Machine-learning estimates, not calculations

At the ML-predicted r²SCAN+rVV10 level, P42/mnm IrO2(100) on Pa-3 SrN2O6(110) (remark: this method failed a lab check: work of separation) shows a work of separation of 1.1 J/m².
At the ML-predicted r²SCAN+rVV10 level, CuZn (110)/Na2O (111) (remark: this method failed a lab check: a work of adhesion's change between two substrates) shows a work of separation of 0.7 J/m².
At the ML-predicted r²SCAN+rVV10 level, V (110)/Ni2B (101) (remark: this method has passed no lab check, and failed one on pairs that react) shows a work of separation of 5.3 J/m².
According to ML-predicted r²SCAN+rVV10, Cmce Ga(100) on R-3m Bi2Te2Se(0001) (remark: this method failed a lab check: work of separation) has a work of separation of 0.4 J/m².
According to ML-predicted r²SCAN+rVV10, Ti (0001) on RbLuS2 (0001) (remark: this method failed a lab check: work of separation) has a work of separation of 0.3 J/m².
According to ML-predicted r²SCAN+rVV10, Im-3m Nb(110) on P63/mmc Zr(10-11) has a work of separation of 3.8 J/m².
At the ML-predicted r²SCAN+rVV10 level, NiGe (011) on NbAs (001) shows a work of separation of 3.7 J/m².
At the ML-predicted r²SCAN+rVV10 level, R-3m UO2F2(0001) on R-3m Cs2O(0001) shows a work of separation of 0.8 J/m².
At the ML-predicted r²SCAN+rVV10 level, Pm-3m RuAl(100) on Ibam SiS2(110) (remark: this method failed a lab check: work of separation) shows a work of separation of 2.8 J/m².
According to ML-predicted r²SCAN+rVV10, P63/m Ti3Se4(10-10) on Pnma Sb2Se3(100) (remark: this method failed a lab check: work of separation) has a work of separation of 0.9 J/m².
According to ML-predicted r²SCAN+rVV10, PrB6 (111) on NaNO3 (0001) (remark: this method failed a lab check: work of separation) has a work of separation of 0.8 J/m².
According to ML-predicted r²SCAN+rVV10, DyH2 (110) on YAg (110) has a work of separation of 1.8 J/m².
According to ML-predicted r²SCAN+rVV10, RhF3 (01-12) on Li3Sb (111) has a work of separation of 2.2 J/m².
According to ML-predicted r²SCAN+rVV10, ScGe (010) on VB2 (10-11) has a work of separation of 2.8 J/m².
At the ML-predicted r²SCAN+rVV10 level, ZnSnAs2 (110) on KPrS2 (10-14) shows a work of separation of 0.5 J/m².
At the ML-predicted r²SCAN+rVV10 level, BaNbO3 (100) on Ca4As2O (001) (remark: this method failed a lab check: work of separation) shows a work of separation of 1.1 J/m².
At the ML-predicted r²SCAN+rVV10 level, ScSe (100) on tetragonal MoO2 (100) shows a work of separation of 2 J/m².
According to ML-predicted r²SCAN+rVV10, Pm-3m RuAl(111) on Pnma CuSbS2(001) (remark: this method failed a lab check: work of separation) has a work of separation of 3.2 J/m².
At the ML-predicted r²SCAN+rVV10 level, MoP (10-10) on PbBr2 (100) (remark: this method failed a lab check: work of separation) shows a work of separation of 0.4 J/m².
At the ML-predicted r²SCAN+rVV10 level, hexagonal Co (10-10) on TiPtSn (110) (remark: this method failed a lab check: work of separation) shows a work of separation of 3.4 J/m².
At the ML-predicted r²SCAN+rVV10 level, NbTe2 (20-1) on ScAlN2 (100) [wurtzite (11-20)] (remark: this method failed a lab check: work of separation) shows a work of separation of 0.8 J/m².
According to ML-predicted r²SCAN+rVV10, LuTaO4 (010) on BaWO4 (101) has a work of separation of 0.6 J/m².
According to ML-predicted r²SCAN+rVV10, TiC (100) on PtO2 (100) (remark: this method failed a lab check: work of separation) has a work of separation of 3 J/m².
According to ML-predicted r²SCAN+rVV10, Fd-3m ZrMo2(100) on Fm-3m Pb(100) has a work of separation of 2.6 J/m².